Surrogate-model predictions

SnO2(110) (P42/mnm) covered by Bi2S3(100) (Pnma) by surrogate r2SCAN+rVV10 -> work of separation W_sep 0.52 J/m²
F-43m LiAlSi(110) on Fm-3m LiH(100) by surrogate r2SCAN+rVV10 -> work of separation W_sep 0.43 J/m²